Learned estimates of DFT results for known or invented materials (not calculations).

orthorhombic GdAl₃O₆ (P2₁2₁2₁, No. 19) by ML-DFT (r2SCAN) => E_coh 6.60 eV atom⁻¹
Cd4La6O13 (I-43m) by ML-DFT (r2SCAN) => E_coh 5.58 eV atom⁻¹
monoclinic TiVW₄Re₂ (Pm, No. 6) by ML-DFT (r2SCAN) => E_coh 7.27 eV atom⁻¹
monoclinic AgCeBr₅ (C2/c, No. 15) by ML-r2SCAN+rVV10 => E_coh 3.45 eV atom⁻¹
triclinic H₄C₈Cl₃OF (P1̄, No. 2) by ML-r2SCAN+rVV10 => E_coh 4.91 eV atom⁻¹
cubic Fr₂CaCl₄ (Fd3̄m, No. 227) by ML-DFT (r2SCAN) => E_coh 3.70 eV atom⁻¹
hexagonal Ce₃CuSiS₇ (P6₃, No. 173) by ML-DFT (r2SCAN) => E_coh 5.25 eV atom⁻¹
orthorhombic ordered RhSn₀.₅Si₀.₅ (Pmmn, No. 59) by ML-DFT (r2SCAN) => E_coh 5.42 eV atom⁻¹